Estimates from a network trained on simulations for possibly hypothetical materials

## Fddd TiSi₂(111)/Fm3̄m CaSe(100), lattice match 2
ML-r²SCAN+rVV10 with HSE06 band edges results
remark: this method failed a lab check
n-type SBH: 1.40 eV

## Cmcm ZrSi₂(010)/I4/mmm Ba₂PbO₄(001)
ML-r²SCAN+rVV10 with HSE06 band edges results
remark: this method failed a lab check
n-type SBH: -0.21 eV

## Pbcn FeAl3Si2(001) on Fm-3m LiI(100), fit 2
ML-r²SCAN+rVV10 with HSE06 band edges results
remark: this method failed a lab check
n-type SBH: 2.42 eV

## Fm3̄m Cu(111)/P31c Si₃N₄(101̄0)
ML-r²SCAN+rVV10 with HSE06 band edges results
remark: this method failed a lab check
n-type SBH: 4.26 eV

## Im3̄m Nb(110)/Fm3̄m K₂Se(110)
ML-r²SCAN+rVV10 with HSE06 band edges results
remark: this method failed a lab check
n-type SBH: 0.11 eV

## P63/mmc Mg(10-11) on F-43m AlAs(110)
ML-r²SCAN+rVV10 with HSE06 band edges results
remark: this method failed a lab check
n-type SBH: 0.74 eV

## Pm3̄m NbRh₃(111)/P4̄3m Cu₃VS₄(100)
ML-r²SCAN+rVV10 with HSE06 band edges results
remark: this method failed a lab check
n-type SBH: 0.64 eV

## P-62m TaN(10-10) on P4mm BaTiO3(100)
ML-r²SCAN+rVV10 with HSE06 band edges results
remark: this method failed a lab check
n-type SBH: 0.18 eV

## Pm3̄m PrCd(100)/I4̄2d AgInTe₂(110)
ML-r²SCAN+rVV10 with HSE06 band edges results
remark: this method failed a lab check; 4f levels left out
n-type SBH: -0.02 eV

## Fd-3m LaRh2(110) on P42/mnm ZnF2(110)
ML-r²SCAN+rVV10 with HSE06 band edges results
remark: this method failed a lab check
n-type SBH: 0.87 eV

## Im3̄m Ta(110)/Fm3̄m NaBr(100)
ML-r²SCAN+rVV10 with HSE06 band edges results
remark: this method failed a lab check
n-type SBH: 1.14 eV

## Pnma IrSi(011)/Fm3̄m CaSe(100), lattice match 2
ML-r²SCAN+rVV10 with HSE06 band edges results
remark: this method failed a lab check
n-type SBH: 1.22 eV

## P6₃/mmc Ti(0001)/R3̄m Bi₂Se₃(0001)
ML-r²SCAN+rVV10 with HSE06 band edges results
remark: this method failed a lab check
n-type SBH: -0.57 eV

## Fm3̄m Pt(111)/F4̄3m AlP(111)A
ML-r²SCAN+rVV10 with HSE06 band edges results
remark: this method failed a lab check
n-type SBH: 0.96 eV

## R3̄m PdCoO₂(0001)/Fd3̄m La₂Zr₂O₇(110)
ML-r²SCAN+rVV10 with HSE06 band edges results
remark: this method failed a lab check
n-type SBH: 2.30 eV

## Fm3̄m Pt(100)/F4̄3m InSb(100)
ML-r²SCAN+rVV10 with HSE06 band edges results
remark: this method failed a lab check
n-type SBH: 0.05 eV

## P4₂/mnm TaO₂(110)/P6₃mc MgTe(112̄0)
ML-r²SCAN+rVV10 with HSE06 band edges results
remark: this method failed a lab check
n-type SBH: 1.38 eV

## Cmcm TiSi₂(010)/Pnma ScAlO₃(001)
ML-r²SCAN+rVV10 with HSE06 band edges results
remark: this method failed a lab check
n-type SBH: 2.36 eV

## Pnma Ni₃B(010)/Ia3̄ Dy₂O₃(110)
ML-r²SCAN+rVV10 with HSE06 band edges results
remark: this method failed a lab check; 4f levels left out
n-type SBH: 1.91 eV

## P6₃/mmc V₂AlC(0001)/P4̄3m Cu₃NbSe₄(100)
ML-r²SCAN+rVV10 with HSE06 band edges results
remark: this method failed a lab check
n-type SBH: 0.87 eV

## Pnma ZrPtGe(001) on Pm-3m ScF3(110)
ML-r²SCAN+rVV10 with HSE06 band edges results
remark: this method failed a lab check
n-type SBH: 2.07 eV

## I4/mcm Ta₂B(001)/Pca2₁ ZrO₂(110)
ML-r²SCAN+rVV10 with HSE06 band edges results
remark: this method failed a lab check
n-type SBH: 1.26 eV

## Fm3̄m VH₂(111)/P2₁/m V₂O₅(001)
ML-r²SCAN+rVV10 with HSE06 band edges results
remark: this method failed a lab check
n-type SBH: 0.35 eV

## Pnma Ir₂Si(010)/R3m InGaZnO₄(112̄0)
ML-r²SCAN+rVV10 with HSE06 band edges results
remark: this method failed a lab check
n-type SBH: 0.09 eV

## P6/mmm TaB₂(101̄1)/P4̄3n Ag₃PO₄(110)
ML-r²SCAN+rVV10 with HSE06 band edges results
remark: this method failed a lab check
n-type SBH: 0.35 eV

## P6/mmm YSi2(10-10) on R-3m NaErS2(10-14)
ML-r²SCAN+rVV10 with HSE06 band edges results
remark: this method failed a lab check; 4f levels left out
n-type SBH: 1.10 eV

## I4̄ Zr₃Te(100)/I4̄2m Cu₂HgGeS₄(001)
ML-r²SCAN+rVV10 with HSE06 band edges results
remark: this method failed a lab check
n-type SBH: 0.59 eV

## P2₁3 CoSi(111)/P6₃/mmc BaAgP(101̄2)
ML-r²SCAN+rVV10 with HSE06 band edges results
remark: this method failed a lab check
n-type SBH: 0.45 eV

## Im3̄m W(110)/Pnna GeAsSe(001)
ML-r²SCAN+rVV10 with HSE06 band edges results
remark: this method failed a lab check
n-type SBH: 1.29 eV

## P41212 Ti5Si4(001) on F-43m SiC(100)
ML-r²SCAN+rVV10 with HSE06 band edges results
remark: this method failed a lab check
n-type SBH: 0.41 eV

## Fm3̄m Au(111)/Pnma Ca₂Si(011), lattice match 3
ML-r²SCAN+rVV10 with HSE06 band edges results
remark: this method failed a lab check
n-type SBH: 0.58 eV

## I4/mmm WSi₂(001)/P4̄m2 AlInP₂(100) [zincblende (110)]
ML-r²SCAN+rVV10 with HSE06 band edges results
remark: this method failed a lab check
n-type SBH: 1.03 eV